Estimates, from a fitted model

# ML-estimated thermal conductivity [W/(cm K)]; ML-estimated bulk modulus [gigapascals]; ML-estimated melting point [K]
LiGaAl4S8 | 0.0208 65 1300
Tl4Ge5O12 | 0.0226 43.4 1000
Mo2C0.9N0.1 | 0.194 325 2500
O9Mn5S18 | 0.0260 27.8 720
Sc2Ru (Pnnm, no. 58) | 0.212 103 1500
Cu3NbS3.96Se0.04 | 0.0389 43.0 1400
Al5La3O12 | 0.068 154 2100
HfSrKF7 | 0.0131 46.8 1200
CaH2Se2 | 0.0417 20.3 770
NiTmS | 0.125 109 1700
CdPr2Si2 | 0.103 76 1700
Mg2SrY2O6 | 0.0293 132 2100
ZnSnP1.1As0.9 | 0.0355 67 1100
R-3 GeCrS3 | 0.0359 41.1 1200
Fe12Nd2Si7 | 0.066 151 1600
K3Te4Sb | 0.0073 13.2 820
Ga0.958Al0.0158Cr0.0236Se1.0026 | 0.088 34.5 1200
SnZnTl2Te4 | 0.0051 21.5 950
Nb2PdS6 | 0.130 51 1400
PtTa2O6 | 0.071 242 2000
EuGdO3 | 0.0381 142 2400
SiSnTe3 | 0.0127 25.8 840
SnCdSb2 | 0.0341 47.9 680
CaSiAsP | 0.051 62 1400
SnKSe2 | 0.0204 33.0 950
Ni2ZnP | 0.186 150 1200
CaSb4As | 0.0225 36.7 870
Mg2Ge0.7Si0.3 | 0.0388 54 1400
MnCa2S3O10 | 0.0216 49.8 1100
Tb2Se3 | 0.0136 75 1900
TlAs7S11 | 0.0101 17.8 630
Ir3C2 | 0.277 326 1800